Machine-learning estimates, not calculations

Calculations on Inᵢ diffusion in 3C-silicon carbide (q = +3) with surrogate HSE06 yield a migration barrier of 3.36 eV.
With ML-estimated r2SCAN, we obtain for Ptᵢ diffusion in monoclinic zirconia (q = +4) a migration barrier of 3.47 eV.
Calculations on Co migration by the interstitial mechanism in ZnSe in F-43m (zinc-blende, charge +3) with ML-predicted r2SCAN yield a migration barrier of 0.97 eV.